Estimates for ideal, clean interfaces

orthorhombic Ca2SnO4(010) on a cubic CdS(110) substrate; ML-estimated r2SCAN+rVV10; work of separation (WoS): 1.39 J m⁻²
Pm-3m RbHgF3(100) on R-3m NaTlO2(10-14); ML-estimated r2SCAN+rVV10; work of separation (WoS): 1.12 J m⁻²
monoclinic Ta2Se3(10-1) on a cubic CuBr(110) substrate; ML-estimated r2SCAN+rVV10 (remark: this method failed a lab check: work of separation); work of separation (WoS): 0.29 J m⁻²
I4/mcm Zr2Ni(110) on Pm-3m LaZn(110); ML-estimated r2SCAN+rVV10; work of separation (WoS): 2.46 J m⁻²